According to ML-DFT-r2SCAN, a single Pt ↔ Sc site swap in Pt1 Sc6 Zn3 [P2$_1$/m] (charge: 0) has a formation energy of a pair of neighbouring anti-site defects of 1.79 eV. According to ML-DFT-r2SCAN, a single Ge ↔ Ir site swap in Ca3 Ge4 Ir4 [I$\bar{4}$3m] (charge: 0) has a formation energy of a pair of neighbouring anti-site defects of 1.94 eV. At the ML-DFT-r2SCAN level, a single Si ↔ Au site swap in Au4 Si1 [P2$_1$3] (charge: 0) shows a formation energy of a pair of neighbouring anti-site defects of 1.49 eV. According to ML-DFT-r2SCAN, a single Sb ↔ Mg site swap in La1 Mg1 O1 Sb1 [P4/nmm] (charge: 0) has a formation energy of a pair of neighbouring anti-site defects of 4.89 eV. At the ML-DFT-r2SCAN level, a single Pd ↔ Ti site swap in Cu2 Pd2 Se6 Ti1 [P$\bar{3}$1m] (charge: 0) shows a formation energy of a pair of neighbouring anti-site defects of 0.52 eV. At the ML-DFT-r2SCAN level, a single Sr ↔ Ni site swap in Au4 C3 Ni8 Sr3 [Immm] (charge: 0) shows a formation energy of a pair of neighbouring anti-site defects of 3.29 eV. According to ML-DFT-r2SCAN, Cd and As on each other's sites in NaCdAs [P4/nmm] (charge: 0) has a formation energy of a pair of neighbouring anti-site defects of 2.81 eV. According to ML-r2SCAN+U, a single Cu ↔ Zr site swap in eta-Zr$_4$Cu$_2$O (charge: 0) has a formation energy of a pair of neighbouring anti-site defects of 1.85 eV. At the ML-r2SCAN+rVV10 level, a single B ↔ Al site swap in Al1 B2 P3 [Cc] (charge: 0) shows a formation energy of a pair of neighbouring anti-site defects of 0.80 eV. According to ML-DFT-r2SCAN, a single Ru ↔ Nb site swap in Nb2 Ru3 V1 [P4/mmm] (charge: 0) has a formation energy of a pair of neighbouring anti-site defects of 0.46 eV. According to ML-DFT-r2SCAN, a single F ↔ Mg site swap in F2 H2 K2 Mg1 [I4/mmm] (charge: 0) has a formation energy of a pair of neighbouring anti-site defects of 4.96 eV. At the ML-DFT-r2SCAN level, Ru and Y on each other's sites in Y2SiGeRu4 [Cmcm] (charge: 0) shows a formation energy of a pair of neighbouring anti-site defects of 2.94 eV. According to ML-r2SCAN+U, a single Cu ↔ Fe site swap in Cu3 Fe2 O8 Sr1 [R$\bar{3}$m] (charge: 0) has a formation energy of a pair of neighbouring anti-site defects of 0.18 eV. According to ML-DFT-r2SCAN, a single Fe ↔ Si site swap in Fe3 Si1 [Pnma] (charge: 0) has a formation energy of a pair of neighbouring anti-site defects of 0.94 eV. At the ML-DFT-r2SCAN level, a single Zn ↔ Ni site swap in Mg5 Ni2 Pr1 Zn4 [Pmma] (charge: 0) shows a formation energy of a pair of neighbouring anti-site defects of 0.23 eV. According to ML-DFT-r2SCAN, a single Cu ↔ Sc site swap in Cu1 Sc2 [I4/mmm] (charge: 0) has a formation energy of a pair of neighbouring anti-site defects of 1.94 eV. According to ML-DFT-r2SCAN, a single In ↔ Fe site swap in Fe1 In1 Ir2 [Fm$\bar{3}$m] (charge: 0) has a formation energy of a pair of neighbouring anti-site defects of 0.14 eV. According to ML-DFT-r2SCAN, a single Pt ↔ Na site swap in Na3 Pt5 [P4/mmm] (charge: 0) has a formation energy of a pair of neighbouring anti-site defects of 1.49 eV. According to ML-DFT-r2SCAN, a single Mn ↔ S site swap in Cl15 Li31 Mn1 O8 S1 [Cm] (charge: 0) has a formation energy of a pair of neighbouring anti-site defects of 5.41 eV. At the ML-DFT-r2SCAN level, a single Ca ↔ N site swap in Ca9 N8 Sr3 [R$\bar{3}$] (charge: 0) shows a formation energy of a pair of neighbouring anti-site defects of 5.22 eV. At the ML-DFT-r2SCAN level, Hf and Ge on each other's sites in Hf3TaGe3 [Pmmn] (charge: 0) shows a formation energy of a pair of neighbouring anti-site defects of 3.42 eV. At the ML-DFT-r2SCAN level, Sr and Lu on each other's sites in Sr3Lu4O9 [R3] (charge: 0) shows a formation energy of a pair of neighbouring anti-site defects of 1.07 eV. At the ML-DFT-r2SCAN level, a single P ↔ Er site swap in Cs1 Er1 O7 P2 [P2$_1$/c] (charge: 0) shows a formation energy of a pair of neighbouring anti-site defects of 4.49 eV. According to ML-DFT-r2SCAN, Al and Si on each other's sites in CaAlSi4 [R-3m] (charge: 0) has a formation energy of a pair of neighbouring anti-site defects of 0.72 eV.